Task: estimate the ML-hybrid DFT (HSE06) result for NbS₄Zr (P-3m1, No. 164).
Answer: predicted E_gap 0.00 eV

Q: What does ML-DFT (r2SCAN) give for non-crystalline Fe-B-C (23 at.% B and 2 at.% C, balance Fe) (remark: a learned potential made the glass)?
A: The mass density ρm is 7.26 g/cm3.

Q: What does ML-r2SCAN+rVV10 give for NaTa2In (P4/nmm)?
A: The E_form is 0.03 eV/atom.

Q: What does ML-DFT (r2SCAN) give for a dilute P solute in copper?
A: The heat of solution ΔH_sol from the pure element is 0.19 eV.

Q: What does ML-r2SCAN with HSE06 band edges give for Si(001) contacted by YB₁₂, with segregated Bi (remark: this method failed a lab check)?
A: The n-type SBH is 0.30 eV.

Q: What does ML-HSE06 with spin–orbit coupling give for the InAsP (P content 87.5%)/GaAs heterojunction (substrate: In₀.₃₇₅Al₀.₆₂₅As(001)) (remark: this method failed a lab check)?
A: The band offset VBM(InAs₀.₁₂₅P₀.₈₇₅) − VBM(GaAs) is -0.42 eV.

Task: estimate the ML-HSE06 with spin–orbit coupling result for the Al₀.₉₃₇₅Ga₀.₀₆₂₅As₀.₉₃₇₅Sb₀.₀₆₂₅/GaAsP (P content 87.5%) heterojunction (substrate: Al₀.₂₅Ga₀.₇₅As(001)) (remark: this method failed a lab check).
Answer: band offset VBM(Al₀.₉₃₇₅Ga₀.₀₆₂₅As₀.₉₃₇₅Sb₀.₀₆₂₅) − VBM(GaAs₀.₁₂₅P₀.₈₇₅) -0.14 eV

Task: estimate the ML-DFT (r2SCAN) result for Nb2Sb4O15 (Aea2).
Answer: compression modulus 167 GPa

Q: What does ML-r2SCAN+U give for CoO₄Ti (C2/c, No. 15)?
A: The me* is 5.7 m0.

Task: estimate the ML-DFT (r2SCAN) result for GaPd₂Sr (R-3m, No. 166).
Answer: predicted E_gap 0.00 eV

Task: estimate the ML-r2SCAN+rVV10 result for bilayer NbTeCl₃ (remark: this method failed a lab check).
Answer: W_sep 0.205 J/m2

Q: What does ML-DFT (r2SCAN) give for Al₄Ga₄Nd₃ (Imm2, No. 44)?
A: The shear modulus μ is 51 GPa.

Q: What does ML-hybrid DFT (HSE06) give for the (010) face of C₁₈H₁₄N₂O₄S (P-1, No. 2) (from the bulk band edges)?
A: The ionization energy is 5.83 eV.

Q: What does ML-DFT (r2SCAN) give for the (11-2) face of NbRb₂Ta₃Te₁₁ (C2/c, No. 15)?
A: The ionization energy is 4.67 eV.

Q: What does ML-DFT (r2SCAN) give for Pt alloyed with Bi (T = 700 K)?
A: The free energy of grain boundary segregation is -0.69 eV.

Task: estimate the ML-r2SCAN+rVV10 result for the (001) face of BaCuRuSb₂ (P4/nmm, No. 129).
Answer: vacuum work function 3.00 eV

Q: What does ML-r2SCAN+rVV10 give for Zn2PtB (Fm-3m)?
A: The shear modulus μ is 29.2 GPa.

Q: What does ML-r2SCAN with HSE06 band edges give for Pd5In3 on ZnO(0001) (remark: this method failed a lab check)?
A: The n-type SBH is 0.07 eV.

Task: estimate the ML-DFT-PBEsol result for Co₃Ge₂Mn (Pmma, No. 51).
Answer: compression modulus 201 GPa

Q: What does ML-r2SCAN+rVV10 give for amorphous Si86Al14 oxynitride with 74% N (remark: a learned potential made the glass)?
A: The Young modulus is 215 GPa.

Q: What does ML-r2SCAN+rVV10 give for As₃Cs₅Ge (Pnma, No. 62)?
A: The effective mass of holes is 2.87 m0.

Q: What does ML-DFT (r2SCAN) give for Ag₄Y₃Zr (Cmmm, No. 65)?
A: The predicted E_gap is 0.00 eV.

Q: What does ML-r2SCAN+rVV10 give for the Ru(0001)–VSi₂(11−21) (C40 structure) interface (remark: this method failed a lab check)?
A: The ideal work of separation is 4.76 J/m2.

Q: What does ML-DFT (r2SCAN) give for AsOSSbSe (P2₁, No. 4)?
A: The me* is 0.74 m0.

Q: What does ML-DFT (r2SCAN) give for a crystalline MoWN₂ gate electrode on a-SiO₂ (remark: a learned potential made the glass)?
A: The work of adhesion Wad for rigid separation is 1.12 J/m2.

Q: What does ML-DFT (r2SCAN) give for a neutral nitrogen monovacancy in Al₇N₈Y (P3m1, No. 156) (N-rich)?
A: The E_form is 4.46 eV.

Q: What does ML-DFT (r2SCAN) give for amorphous La51C35Al14 oxide (remark: a learned potential made the glass)?
A: The formation energy E_f is -3.29 eV/atom.

Task: estimate the ML-r2SCAN+rVV10 result for S-Sb-Se-Ge glass (32 at.% Sb, 10 at.% Se and 8 at.% Ge, balance S) (remark: a learned potential made the glass).
Answer: ΔEf -0.21 eV/atom

Task: estimate the ML-r2SCAN+rVV10 with HSE06 band edges result for a beryllium monovacancy in AgBeInSe₃ (Cm, No. 8) (in the growth that favours it most) (remark: further charges may be stable).
Answer: formation energy (EF = Eg/2) 0.38 eV

Task: estimate the ML-r2SCAN+rVV10 result for the (121) face of CrGeTe₄ (Imma, No. 74).
Answer: vacuum work function 5.10 eV

Q: What does ML-r2SCAN+rVV10 with HSE06 band edges give for Fd-3m ScNi2(110) on Fm-3m MgO(100), fit 2 (remark: this method failed a lab check)?
A: The n-type SBH is 2.43 eV.

Task: estimate the ML-r2SCAN+rVV10 result for H₂KPS₂ (C2/c, No. 15).
Answer: predicted E_gap 3.36 eV